Surrogate-model predictions

With ML-predicted HSE06, we obtain for La on Hf's site next to Re on Hf's site in monoclinic HfO2 [P21/c] an E_b for (La_Hf-Re_Hf)^{•} formed from La_Hf′ + Re_Hf^{••} (positive if bound) of 0.67 eV.
With ML-estimated HSE06, we obtain for As on N's site next to Re on Ga's site in wurtzite GaN [P63mc] an E_b for neutral pair from neutral constituents (positive if bound) of 0.59 eV.
With ML-predicted HSE06, we obtain for a vacancy–In defect pair (V_P–In_Ga) in GaP an E_b for neutral pair from neutral constituents (positive if bound) of 0.77 eV.
Calculations on Mg on Al's site next to interstitial C in alpha-Al2O3 [R-3c] with estimated HSE06 yield an E_b for E_F at midgap (positive if bound) of 0.67 eV.
With ML-HSE06, we obtain for a Be–Hf defect pair (Be_i–Hf_Ga) in beta-Ga2O3 [C2/m, no. 12] an E_b for E_F at midgap (positive if bound) of -0.78 eV.
With ML-HSE06, we obtain for a Se–F defect pair (Se_As–F_As) in GaAs an E_b for neutral pair from neutral constituents (positive if bound) of 0.48 eV.
Calculations on interstitial N next to interstitial vanadium (V, which isn't a vacancy) in α-quartz SiO2 [P3221] with ML-estimated HSE06 yield an E_b for (N_i-vanadium_i)^{×} formed from N_i′ + vanadium_i^{•} (positive if bound) of 2.61 eV.
With ML-estimated HSE06, we obtain for a Mn–Mg defect pair (Mn_i–Mg_Si) in Si an E_b for neutral pair from neutral constituents (positive if bound) of 2.61 eV.
Calculations on a Li–C defect pair (Li_i–C_i) in 3C-SiC [F-43m, no. 216] with ML-predicted HSE06 yield an E_b for (C_i-Li_i)^{•} formed from C_i^{×} + Li_i^{•} (positive if bound) of 0.77 eV.
With estimated HSE06, we obtain for a Si–La defect pair (Si_Mo–La_Mo) in 2H-MoS2 an E_b for (La_Mo-Si_Mo)′′ formed from La_Mo′ + Si_Mo′ (positive if bound) of 0.37 eV.
Calculations on Li on In's site next to interstitial F in bixbyite In2O3 [Ia-3] with ML-HSE06 yield an E_b for (Li_In-F_i)′′′ formed from Li_In′′ + F_i′ (positive if bound) of -0.57 eV.
With estimated HSE06, we obtain for F on P's site next to Ge on In's site in zinc-blende InP [F-43m] an E_b for E_F at the VBM (positive if bound) of -0.44 eV.
With ML-HSE06, we obtain for a vacancy–W defect pair (V_Hf–W_Hf) in HfZrO4 [Pc, no. 7] (an ordered alloy) an E_b for (W_Hf-V_Hf)′′ formed from W_Hf^{••} + V_Hf′′′′ (positive if bound) of 1.86 eV.
Calculations on a vacancy–Y defect pair (V_Zn–Y_Zn) in ZnO with surrogate HSE06 yield an E_b for (Y_Zn-V_Zn)^{•} formed from Y_Zn^{•} + V_Zn^{×} (positive if bound) of 0.54 eV.